Nb4SnN2P [#187] by ML-r2SCAN meta-GGA → imaginary part of the interband dielectric function at 5 eV 9.3
Mg-Ru-Al-Ga compound Mg3RuAl2Ga3 [#189] by ML-r2SCAN meta-GGA → ħω_p (intraband, unscreened) 4.67 eV